Machine-learning estimates, not calculations

{"compound": "monoclinic HfO2", "system": "Be substituting for Hf next to In replacing a Hf atom", "method": "estimated HSE06", "binding energy (positive if they attract) (between neutral defects) [eV]": 1.25}
{"compound": "4H-SiC", "system": "As at a C site paired with a Si atom occupying a C site", "method": "surrogate HSE06", "energy released by the reaction As_C(+1) + Si_C(+1) → As_C–Si_C(+2) [eV]": -0.19}
{"compound": "α-Al2O3", "system": "Be_Al substitution paired with P on the O site", "method": "surrogate HSE06", "remark": "shallow levels aren't counted", "+2/0 level, VBM-referenced [eV]": 2.79}
{"compound": "quartz (SiO2)", "space_group": "P3221", "system": "one Hf atom in place of a host Si atom directly beside one P atom in place of a host O atom", "method": "ML-HSE06", "pair binding energy at total charge +1 [eV]": 0.55}
{"compound": "diamond cubic Si", "space_group": "Fd-3m", "system": "Li_i-Mn_i pair", "method": "ML-HSE06", "fixed-charge binding energy for Li_i(+1) + Mn_i(0) → Li_i–Mn_i(+1) [eV]": 0.3}
{"compound": "wurtzite GaN", "system": "Ge replacing a Ga atom paired with a Fe atom at an interstitial site", "method": "ML-estimated HSE06", "association energy for Ge_Ga(+1) + Fe_i(+2) → Ge_Ga–Fe_i(+3) [eV]": -1.07}
{"compound": "MgO", "space_group": "Fm-3m", "system": "In_Mg-V_O pair", "method": "ML-predicted HSE06", "complex binding energy, In_Mg(+1) + v_O(0) → In_Mg–v_O(+1) [eV]": 1.09}
{"compound": "m-ZrO2", "system": "B_Zr-Cl_O complex", "method": "estimated HSE06", "remark": "shallow levels aren't counted", "ε(+2/0) referenced to the valence band edge [eV]": 0.89}
{"compound": "wurtzite AlN", "system": "C on Al's site next to interstitial N", "method": "surrogate HSE06", "binding energy with the Fermi level at mid-gap [eV]": 3.46}
{"compound": "cubic Y2O3", "system": "Mo on the Y site paired with a vacant O site", "method": "estimated HSE06", "binding energy (positive if they attract) (Mo_Y(+1) + v_O(+1) → Mo_Y–v_O(+2)) [eV]": 0.23}
{"compound": "Ge-I", "system": "Na interstitial beside N in place of one Ge atom", "method": "ML-HSE06", "binding energy (positive if they attract) (between neutral defects) [eV]": 1.28}
{"compound": "fluorite CeO2", "system": "single Nb atom replacing Ce as a nearest neighbour of the Sb_Ce substitutional defect", "method": "estimated HSE06", "remark": "shallow levels aren't counted", "-1/-2 charge-state transition energy above the VBM [eV]": 3.49}
{"compound": "c-In2O3", "system": "W at a site normally held by In and the Cl_O substitutional defect side by side", "method": "surrogate HSE06", "binding energy associated with Cl_O(+1) + W_In(+3) + 2 e⁻ → Cl_O–W_In(+2) [eV]": -0.73}